These calculated values have been blurred a little, so none is exact

monoclinic hafnium oxide (P2<sub>1</sub>/c), W<sub>Hf</sub>-Mg<sub>Hf</sub> complex by approximate HSE06 → binding energy (Mg<sub>Hf</sub>[2-] + W<sub>Hf</sub>[+] ⇌ (Mg<sub>Hf</sub>-W<sub>Hf</sub>)[-], energy cost of separating the pair) 0.94 eV
wurtzite GaN (P63mc), As on N's site next to Sc on Ga's site by approximate HSE06 → binding energy (As<sub>N</sub>[0] + Sc<sub>Ga</sub>[0] ⇌ (As<sub>N</sub>-Sc<sub>Ga</sub>)[0], energy cost of separating the pair) -0.37 eV